Rough figures, taken from calculations and perturbed at random.

When the Sb-on-Si substitution with 3 Ti, 2 Ge and 1 Si neighbours at the a-Ti0.62(Si,Ge)0.38-on-Si0.5Ge0.5 contact (layer 1, site 1, sample 3) is treated with approximate r2SCAN (VASP, relaxed, cells: 2, spin orbit: False), the shift of the electron barrier is 0.14 eV.
When As substituting for Ge in plane 4 (site 6, 2 Ge and 2 Si neighbors) at the a-Ti0.50(Si,Ge)0.50/Si0.5Ge0.5 interface, wide sample 6 is treated with approximate r2SCAN (VASP, unrelaxed, cells: 2), the shift of the electron barrier is -0.38 eV.
Estimated shift of the electron barrier for B for Si in plane 1 (site 1, with 3 Co and 2 Si as neighbours) at a contact of amorphous Co0.50Si0.50 on Si, sample 1 (approximate HSE06 (Ansatz, unrelaxed, k points: 2, spin: True)): 0.1 eV.
Property: shift of the electron barrier; system: Ga substituting for Ge in plane 2 (site 5, 3 Ge and 1 Si neighbors) at the a-Ti0.50(Si,Ge)0.50/Si0.5Ge0.5 interface, wide sample 9; approximate r2SCAN (VASP, relaxed) value: 0.10 eV.
At the approximate HSE06 with spin–orbit coupling level, the shift of the electron barrier for B for Si in plane 1 (site 4, with 3 Ti and 3 Si as neighbours) at a contact of amorphous Ti0.50Si0.50 on Si, sample 13 is about 0.20 eV.
The approximate HSE06 (Ansatz, unrelaxed) data give the shift of the electron barrier for P for Si in plane 4 (site 1, with 4 Si as neighbours) at a contact of amorphous Co0.50Si0.50 on Si, sample 2 as -1.17 eV.
System: the Se_Si defect coordinated to 2 Ti and 3 Si at site 2 in plane 2 of Si/a-Ti0.50Si0.50 junction sample 14; functional: approximate r2SCAN (VASP, relaxed); shift of the electron barrier: about 0.25 eV.
